Predictions of a model fitted to DFT for possibly hypothetical materials:

| Compound | Theory | Remark | Interfacial work of separation [J/m^2] |
|---|---|---|---|
| TiC (110) with a Pt (001) overlayer | ML-r2SCAN+rVV10 | this method failed a lab check | 5.03 |
| Ca(111) on ZnWO4(010) (wolframite structure) | ML-r2SCAN+rVV10 | this method failed a lab check | 1.98 |
| Al-terminated AlB2 (0001) with a Ta (110) overlayer | ML-r2SCAN+rVV10 | this method failed a lab check | 4.59 |
| Mo2B (101) with an AgMg (110) overlayer | ML-r2SCAN+rVV10 | this method failed a lab check | 2.82 |